{"compound": "hexagonal SmZnAl", "space_group": "P6₃/mmc", "method": "ML-r2SCAN meta-GGA", "unscreened plasma frequency [eV]": 3.87}
{"compound": "Fe10GaAl5", "space_group": "I422", "method": "ML-r2SCAN meta-GGA", "unscreened plasma frequency [eV]": 3.30}
{"compound": "cubic Ca₁₀Zr₃Al₅Zn₁₁Pd₃", "space_group": "F4̄3m", "method": "ML-r2SCAN meta-GGA", "unscreened plasma frequency [eV]": 1.82}
{"compound": "tetragonal Mn₃Rh₄Sb", "space_group": "I4/mmm", "method": "ML-r2SCAN meta-GGA", "unscreened plasma frequency [eV]": 3.86}
{"compound": "GdIn", "space_group": "P4/mmm", "method": "ML-r2SCAN meta-GGA", "unscreened plasma frequency [eV]": 3.69}
{"compound": "tetragonal FeBi₁₀Rh₆", "space_group": "P4/mcc", "method": "ML-r2SCAN, from the Fermi surface", "average plasma frequency ω_p [eV]": 2.76}
{"compound": "monoclinic Cu₂AgAu₂Ga₂", "space_group": "C2/m", "method": "ML-r2SCAN meta-GGA", "unscreened plasma frequency [eV]": 6.93}
{"compound": "hexagonal Ag₁₆GePPd₄", "space_group": "P6̄m2", "method": "ML-r2SCAN meta-GGA", "unscreened plasma frequency [eV]": 4.93}